Estimates for ideal, clean interfaces

| formula | theory | remark | result |
|---|---|---|---|
| Au(110)/InGaO3(0001) interface | surrogate r²SCAN+rVV10 | this method failed a lab check: work of separation | work of separation (WoS) 0.99 J m⁻² |
| TiB2(10-11)/Ti2N(110) interface | surrogate r²SCAN+rVV10 | - | work of separation (WoS) 3.82 J m⁻² |
| NdBO3(101)/Sr4As2O(001) interface | surrogate r²SCAN+rVV10 | - | work of separation (WoS) 1.15 J m⁻² |
| Ru7B3(0001)/SrZn2As2(0001) interface | surrogate r²SCAN+rVV10 | this method failed a lab check: work of separation | work of separation (WoS) 2.87 J m⁻² |
| Zr9S2(001)/TiC(100) interface | surrogate r²SCAN+rVV10 | - | work of separation (WoS) 3.18 J m⁻² |
| MoSi-terminated Mo3Si(001) covered by Pt(111) | surrogate r²SCAN+rVV10 | this method has passed no lab check, and failed one on pairs that react | interfacial cleavage energy 4.85 J m⁻² |
| Pd4S(001)/KBr(100) interface | surrogate r²SCAN+rVV10 | this method failed a lab check: work of separation | work of separation (WoS) 0.64 J m⁻² |
| Cu3Sn(021)/ZrNi3(10-10) interface | surrogate r²SCAN+rVV10 | - | work of separation (WoS) 3.53 J m⁻² |
| ZrB2(0001)/Co2Al9(101) interface | surrogate r²SCAN+rVV10 | - | work of separation (WoS) 4.18 J m⁻² |
| Ca(100)/WP2(010) interface | surrogate r²SCAN+rVV10 | - | work of separation (WoS) 2.24 J m⁻² |
| Pm-3m TbHg(110) on P-3m1 ZrTe2(0001) | surrogate r²SCAN+rVV10 | - | work of separation (WoS) 1.31 J m⁻² |
| LiGa(110)/BaZrN2(001) interface | surrogate r²SCAN+rVV10 | this method failed a lab check: work of separation | work of separation (WoS) 0.93 J m⁻² |
| YZn(111)/Mo(111) interface | surrogate r²SCAN+rVV10 | - | work of separation (WoS) 3.49 J m⁻² |
| ZrNi3(0001)/MgCl2(0001) interface | surrogate r²SCAN+rVV10 | this method failed a lab check: work of separation | work of separation (WoS) 0.36 J m⁻² |
| Y4C5(010)/V2AlC(0001) interface | surrogate r²SCAN+rVV10 | - | work of separation (WoS) 4.58 J m⁻² |
| Pm-3m YMg(110) on Fm-3m Pd(111) | surrogate r²SCAN+rVV10 | - | work of separation (WoS) 4.21 J m⁻² |
| ZrTe3(001)/BaHCl(001) interface | surrogate r²SCAN+rVV10 | this method failed a lab check: work of separation | work of separation (WoS) 0.25 J m⁻² |
| HgIn(01-12)/Sb2Te3(0001) interface | surrogate r²SCAN+rVV10 | this method failed a lab check: work of separation | work of separation (WoS) 0.5 J m⁻² |
| Mo3Ge(100)/β-Co(100) interface | surrogate r²SCAN+rVV10 | - | work of separation (WoS) 4.59 J m⁻² |
| PdF4(100)/BaNiO3(10-10) interface | surrogate r²SCAN+rVV10 | - | work of separation (WoS) 1.64 J m⁻² |
| V-terminated SrVO3(001) covered by Rh(001) | surrogate r²SCAN+rVV10 | this method has passed no lab check, and failed one on pairs that react | interfacial cleavage energy 2.16 J m⁻² |
| ThTe(100)/V2GaC(0001) interface | surrogate r²SCAN+rVV10 | - | work of separation (WoS) 3.66 J m⁻² |
| Be(0001) on ZrO2(101) (tetragonal zirconia structure) | surrogate r²SCAN+rVV10 | this method failed a lab check: a work of adhesion's change between two substrates | interfacial cleavage energy 1.36 J m⁻² |
| Re(0001)/Si(110) interface | surrogate r²SCAN+rVV10 | this method failed a lab check: work of separation | work of separation (WoS) 3.9 J m⁻² |
| CuMnAs(100)/t-ZrO2(101) interface | surrogate r²SCAN+rVV10 | this method failed a lab check: work of separation | work of separation (WoS) 1.57 J m⁻² |
| hexagonal NbN(10-10)/TlInSe2(211) interface | surrogate r²SCAN+rVV10 | this method failed a lab check: work of separation | work of separation (WoS) 0.64 J m⁻² |
| P63/mmc Ta2AlC(0001) on R-3c LaCuO3(01-12) | surrogate r²SCAN+rVV10 | - | work of separation (WoS) 8.11 J m⁻² |
| I-42d CuBS2(101) on Fd-3m C(100) | surrogate r²SCAN+rVV10 | - | work of separation (WoS) 2.17 J m⁻² |
| K(110)/Mo2B(211) interface | surrogate r²SCAN+rVV10 | - | work of separation (WoS) 1.1 J m⁻² |
| P42/mnm V8N(100) on P63/mmc Ru(10-10) | surrogate r²SCAN+rVV10 | - | work of separation (WoS) 6.08 J m⁻² |
| V3Ge(100)/Ti2InN(10-10) interface | surrogate r²SCAN+rVV10 | - | work of separation (WoS) 2.1 J m⁻² |
| RbSmO2(0001)/Ag2GeS3(100) interface | surrogate r²SCAN+rVV10 | - | work of separation (WoS) 0.5 J m⁻² |